# Properties predicted by machine learning for real and hypothetical materials (not first-principles results)

Bi₄Te₃Se₃ (R3m) was studied in ML-r2SCAN+rVV10 (remark: without LO-TO splitting), where its top zone-centre optical mode equals 168 cm⁻¹.
Within ML-r2SCAN+rVV10, H₁₄C₂₃N₁₂O₆ (P2₁/c) (remark: without LO-TO splitting) is found to have a top zone-centre optical mode of 3427 cm⁻¹.
Within ML-r2SCAN+rVV10, Sr₂ZnSbN (P2₁/m) (remark: without LO-TO splitting) is found to have a top zone-centre optical mode of 615 cm⁻¹.
V₄SbPd₈Se₁₀ (R3̄m) was studied in ML-r2SCAN (remark: without LO-TO splitting), where its top zone-centre optical mode equals 302 cm⁻¹.
Na₃Mg₂US₆ (C2/m) was studied in ML-r2SCAN+rVV10 (remark: without LO-TO splitting), where its top zone-centre optical mode equals 348 cm⁻¹.
Within ML-r2SCAN+U, Mg₄NiO₅ (P2/m) (remark: without LO-TO splitting) is found to have a top zone-centre optical mode of 599 cm⁻¹.
Ni₂Co(SeO₃)₃ (P1̄) was studied in ML-r2SCAN+U (remark: without LO-TO splitting), where its top zone-centre optical mode equals 840 cm⁻¹.
Within ML-r2SCAN, SrCaSn (P2₁/m) (remark: without LO-TO splitting) is found to have a top zone-centre optical mode of 181 cm⁻¹.
HgCd2BeTe4 (Pc) was studied in ML-r2SCAN+rVV10 (remark: without LO-TO splitting), where its top zone-centre optical mode equals 397 cm⁻¹.
Ca₄AsNSe (I4mm) was studied in ML-r2SCAN (remark: without LO-TO splitting), where its top zone-centre optical mode equals 452 cm⁻¹.
Li2Sc3Fe2AuIn3 (P3m1) was studied in ML-HSEsol (remark: without LO-TO splitting), where its top zone-centre optical mode equals 366 cm⁻¹.
CoV₄Te₈ (P6₃/mmc) was studied in ML-r2SCAN (remark: without LO-TO splitting), where its top zone-centre optical mode equals 266 cm⁻¹.
Within ML-r2SCAN, Sr3Ga2O6 (P-1) (remark: without LO-TO splitting) is found to have a top zone-centre optical mode of 728 cm⁻¹.
Within ML-r2SCAN, DyHf₂AgS₆ (Cmcm) (remark: without LO-TO splitting) is found to have a top zone-centre optical mode of 362 cm⁻¹.
Within ML-r2SCAN+U, A-site ordered spinel LiGaCr₄O₈ (remark: without LO-TO splitting) is found to have a top zone-centre optical mode of 710 cm⁻¹.
FeGaF6 (R-3) was studied in ML-r2SCAN+U (remark: without LO-TO splitting), where its top zone-centre optical mode equals 626 cm⁻¹.
Within ML-r2SCAN, CoZrSbO₆ (P3̄1c) (remark: without LO-TO splitting) is found to have a top zone-centre optical mode of 728 cm⁻¹.
SrZr₆O₁₃ (P4₂/mmc) was studied in ML-r2SCANh (remark: without LO-TO splitting), where its top zone-centre optical mode equals 782 cm⁻¹.
Within ML-r2SCAN+U+rVV10, NiS₂O₆F₂ (P3̄) (remark: without LO-TO splitting) is found to have a top zone-centre optical mode of 1259 cm⁻¹.
K₂Mg₆ZrVO₁₀ (P1) was studied in ML-r2SCAN (remark: without LO-TO splitting), where its top zone-centre optical mode equals 665 cm⁻¹.
MgBe₂Se₃ (Cc) was studied in ML-r2SCAN (remark: without LO-TO splitting), where its top zone-centre optical mode equals 510 cm⁻¹.
Within ML-PBEsol+U, Ag3RuF7 (Cm) (remark: without LO-TO splitting) is found to have a top zone-centre optical mode of 574 cm⁻¹.
Within ML-r2SCAN, Sr₂CrPaS₆ (P2₁/c) (remark: without LO-TO splitting) is found to have a top zone-centre optical mode of 387 cm⁻¹.
Within ML-r2SCAN, Y₉Sc₆Al₅Po₃₀ (Cmc2₁) (remark: without LO-TO splitting) is found to have a top zone-centre optical mode of 318 cm⁻¹.